Surrogate-model predictions

ML-HSE run on quartz (SiO2) in P3_221, No. 154, defect pair of silver incorporated on the silicon sublattice and hafnium incorporated on the silicon sublattice (AgSi–HfSi) (remark: shallow levels aren't counted) finished: charge-state transition level (-3/-2) referenced to the VBM = 4.45 eV
ML-estimated HSE run on monoclinic ZrO2, defect pair of gallium incorporated on the oxygen sublattice and tin incorporated on the zirconium sublattice (GaO–SnZr) (remark: shallow levels aren't counted) finished: charge-state transition level (-4/-2) referenced to the VBM = 4.76 eV